Estimates, from a fitted model

Table. ML-estimated highest Γ-point phonon frequency [cm⁻¹].
Zn3Ba2P2O2, 443
RuTlS2, 373
LiCSN, 2142
ZnAl1.9917V0.0067Fe0.0016Cr0O4, 762
IO, 657
Ce0.73Nd0.27S1.925, 347
F2, 1108
Nb4BaO11, 917